Every entry in this file is a machine-learned estimate of what the listed functional would return, not a calculated or measured result. Some random noise has been added.

The table lists the ML-predicted HSE06 neutral-state binding energy for the first-neighbour pair formed by the W_i defect and a single Y atom replacing Si in SiGe, ordered as zinc blende (the real alloy is random) as 2.3 eV.
Entry for a single Ti interstitial at the plane of contact between W (bcc) and Si(001) (remark: an idealized interface): ML-predicted r2SCAN segregation energy per dopant atom = -1.8 eV.
If you need the segregation energy (dopant energy at the best interface site minus that inside the semiconductor) for one N atom in an interstitial position at the junction of Y2Au and Si(001) (remark: an idealized interface), ML-predicted r2SCAN gives about -2.5 eV.
We consider an interstitial N atom captured by a vacancy left by a missing O atom in zircon, ZrSiO4 (remark: all defects neutral), for which the ML-predicted HSE06 defect-defect binding energy is 7.1 eV.
ML-predicted r2SCAN+rVV10 predicts the work of separation for a layer of Ga(010) on a substrate of 4H-type SiC(11-20) with B at 2.8 atoms per nm² sandwiched between them (remark: this method failed its lab check) to be 2.67 J/m2.
Question: For C on a host lattice site at the interface of Ge(001) with an overlayer of Pd (remark: an idealized interface), what is the segregation energy in ML-predicted r2SCAN? Answer: -0.5 eV.
With the ML-predicted r2SCAN functional, the film-substrate work of separation (including relaxation, with the impurity remaining on the surface where it is more stable) for Ru(0001) on spinel-type MgGa2O4(001) with B at 5.8 atoms per nm² where the two meet (remark: not checked against measurements) works out to 1.51 J/m².
In ML-predicted r2SCAN, the dopant segregation energy associated with substitutional P on the Si site at the interface of ScIr on Si(111) (remark: an idealized interface) is -1.02 eV.
The bulk-to-interface segregation energy obtained with ML-predicted r2SCAN for Sc at an interstitial site placed at the Ti (hcp)-on-Si(110) interface (remark: an idealized interface) is -3.3 eV.
For a single O vacancy paired with Co occupying one Zr site at nearest-neighbour distance in monoclinic ZrO2, the ML-predicted HSE06 defect-pair binding energy (all species neutral, positive for attraction) is about 3.5 eV.
Q: What is the ML-predicted HSE06 complex binding energy (sum of the two neutral formation energies minus that of the neutral pair) for Pt substituting for Ge in the first coordination shell of an extra Cr atom between lattice sites in Ge (Fd-3m)? A: 1.6 eV.
For a defect pair in silicon with the Bi_Si substitutional defect next to Ca at a site normally held by Si, we find the ML-predicted HSE06 defect-pair binding energy (all species neutral, positive for attraction) to be 1.9 eV.
When Fe at an interstitial site at the interface of HfN (rock salt) on Si(110) (remark: an idealized interface) is treated with ML-predicted r2SCAN, the interfacial segregation energy is about -1.5 eV.
